orthorhombic BaSr2CaCl8 (No. 47) | ML-r2SCAN+rVV10 | predicted band gap: 5.62 eV
tetragonal BaCu2O2(001) on a tetragonal AlGaAs2(100) [zincblende (110)] substrate, fit 3 | ML-r2SCAN+rVV10 (remark: this method failed a lab check) | work of separation: 1.05 J/m²
Ta in the Al matrix (T = 500 K) | ML-r²SCAN | free energy of segregation to grain boundaries: -0.32 eV
trigonal Hf2N2S(0001)/orthorhombic Sr2Nb2O7(010) heterointerface, fit 2 | ML-r2SCAN+rVV10 with HSE06 band edges | valence offset (film less substrate): 2.83 eV
(100)-oriented orthorhombic Sc5Zr5Sb6 surface (No. 38) | ML-GGA-PBEsol | surface energy: 1.27 J/m²
amorphous Y–Al–O–N (21.6 at.% Y, 20 at.% Al, 50.2 at.% O and 8.2 at.% N) | ML-r²SCAN (remark: a learned potential made the glass) | static dielectric constant: 14.5
trigonal Sc5ZnAsSe10 (No. 157), neutral selenium vacancy, μ_Se at the Se-rich limit | ML-r²SCAN | formation energy: 1.85 eV
amorphous Al22Zn11.4Si7.3O59.2 | ML-r2SCAN+rVV10 (remark: a learned potential made the glass) | density: 3.50 g/cm³
Cu3AuTe4 (C2/m), (20-1) surface | ML-r2SCAN+rVV10 | work function: 4.96 eV
BaInGaS4 (I-4), (110) surface | an ML model of the study of adsorption in HSE06+D4 (starting from r2SCAN's structures) | adsorption energy of H by HSE06+D4: 0.59 eV
Fm-3m RbF(100) on P42/m PdS(001) | ML-r2SCAN+rVV10 (remark: this method failed a lab check) | work of separation: 0.45 J/m²
HfPF (P21/c) | ML-r2SCAN, quasi-harmonic to first order | mean linear thermal expansion at 300 K by r2SCAN: 9.2 10⁻⁶/K
(11-26)-oriented rhombohedral Tb3Se2 surface (No. 166) | ML-r²SCAN | surface energy: 0.85 J/m²
amorphous AsSbTe (atomic ratio As:Sb:Te = 6:64:30) | ML-r2SCAN+rVV10 (remark: a learned potential made the glass) | formation energy: 0.07 eV/atom
HfFe3Ag2As4 (P21/m) | ML-r2SCAN+rVV10 | bulk modulus: 92 GPa
Fe2(NH3)6(NH2)3I3 (P63/mmc) | ML-r2SCAN+rVV10 | formation energy: -0.37 eV per atom
Cs3Mg12Sb2Te6P3 (P42/mmc), neutral Mg vacancy, Mg-rich | ML-r²SCAN | formation energy: 2.71 eV
cubic Ag6SnWS8 (No. 216), tin-on-silver antisite defect | ML-DD-RSH-CAM (remark: further charges may be stable) | transition level above valence band (+1/0): 1.84 eV
orthorhombic BiGaO3 (No. 54) | ML-r²SCAN | shear modulus: 42.7 GPa
LaSc3Pt2 (Pmc21) | ML-r²SCAN | formation energy: -0.97 eV per atom
triclinic Na7Ga2Cu3F19 (No. 2) | ML-HSE | predicted band gap: 4.68 eV
tetragonal Zr5Rh4Cd (No. 83) | ML-HSE | predicted band gap: 0.00 eV
trigonal Al2Si (No. 156) | ML-r²SCAN | predicted band gap: 0.00 eV
orthorhombic Ti3Cr5Mo2Pd (No. 63) | ML-r²SCAN | bulk modulus: 152 GPa
orthorhombic Sc4Ge2SbSe5S (No. 65) | ML-r2SCAN+rVV10 | bulk modulus: 74 GPa
Mg2GaSbN4 (Pmn21), Fe on Ga's site | ML-HSE (remark: further charges may be stable) | transition level above valence band (+1/0): 0.20 eV
KSbSe2 (Cc) | ML-r2SCAN and r2SCAN+rVV10 | static dielectric constant: 12.5
cubic ReTeS (No. 216) | ML-r²SCAN | hole mass: 0.89 m_e
Na(110) on ReB2(10−10) (rhenium diboride structure) | ML-r2SCAN+rVV10 (remark: this method failed a lab check) | work of separation: 1.74 J/m²
(10-12)-oriented Ta4AlC3 MAX phase surface | ML-r²SCAN | adsorption energy of O by r2SCAN: -2.49 eV
orthorhombic Sr4BiSb4N3 (No. 44) | ML-GGA-PBEsol | shear modulus: 17.1 GPa
CsNaCa2Tl2Br8 (P-421m) | ML-r2SCAN+rVV10 | hole mass: 2.01 m_e